- amorphous Zn0.8Al0.2O1.1 on Ge: ML-r2SCAN with hybrid band edges (remark: a learned potential made the glass; this method failed a lab check) electron barrier 0.57 eV
- amorphous Tb0.6Ga0.4O1.5 on monolayer WSe2: ML-r2SCAN with hybrid band edges (remark: a learned potential made the glass; this method failed a lab check; 4f levels left out) electron barrier 1.69 eV
- interface between a-Al₀.₅Ge₀.₅O₁.₅N₀.₁₇ and monolayer tungsten disulfide: ML-r2SCAN with hybrid band edges (remark: a learned potential made the glass; this method failed a lab check) electron barrier 0.67 eV
- interface between a-ZnO₀.₇₃N₀.₁₈ and indium phosphide: ML-r2SCAN with hybrid band edges (remark: a learned potential made the glass; this method failed a lab check) electron barrier 0.06 eV
- interface between a-La₀.₆Hf₀.₄O₁.₄₆N₀.₁₆ and monolayer tungsten disulfide: ML-r2SCAN with hybrid band edges (remark: a learned potential made the glass; this method failed a lab check) electron barrier 3.03 eV
- amorphous Sc0.9Y0.1O1.5 on GaN: ML-r2SCAN with hybrid band edges (remark: a learned potential made the glass; this method failed a lab check) electron barrier 1.66 eV
- amorphous B0.5Zr0.5O1.07N0.46 on GaN: ML-r2SCAN with hybrid band edges (remark: a learned potential made the glass; this method failed a lab check) electron barrier 1.65 eV
- interface between a-Ta₀.₈La₀.₂O₂.₃ and monolayer tungsten disulfide: ML-r2SCAN with hybrid band edges (remark: a learned potential made the glass; this method failed a lab check) electron barrier 1.13 eV
- interface between a-Hf₀.₉Si₀.₁O₂ and gallium nitride: ML-r2SCAN with hybrid band edges (remark: a learned potential made the glass; this method failed a lab check) electron barrier 2.10 eV
- interface between a-Y₀.₇Mg₀.₃O₁.₃₅ and gallium nitride: ML-r2SCAN with hybrid band edges (remark: a learned potential made the glass; this method failed a lab check) electron barrier 1.32 eV
- amorphous Sc0.8Ti0.2O1.6 on monolayer WSe2: ML-r2SCAN with hybrid band edges (remark: a learned potential made the glass; this method failed a lab check) electron barrier 1.40 eV
- interface between a-Al₀.₅Si₀.₅O₀.₃₉N₀.₉₁ and monolayer molybdenum disulfide: ML-r2SCAN with hybrid band edges (remark: a learned potential made the glass; this method failed a lab check) electron barrier 1.89 eV
- interface between a-Sm₀.₉Nd₀.₁O₁.₀₉N₀.₂₇ and SiGe: ML-r2SCAN with hybrid band edges (remark: a learned potential made the glass; this method failed a lab check; 4f levels left out) electron barrier 1.35 eV
- interface between a-Dy₀.₈Al₀.₂O₁.₀₉N₀.₂₇ and silicon: ML-r2SCAN with hybrid band edges (remark: a learned potential made the glass; this method failed a lab check; 4f levels left out) electron barrier 1.42 eV
- interface between a-Zr₀.₆Y₀.₄O₁.₈ and indium antimonide: ML-r2SCAN with hybrid band edges (remark: a learned potential made the glass; this method failed a lab check) electron barrier 2.94 eV
- interface between a-Ti₀.₆Ta₀.₄Te₂.₂ and 4H-SiC: ML-r2SCAN with hybrid band edges (remark: a learned potential made the glass; this method failed a lab check) electron barrier 0.41 eV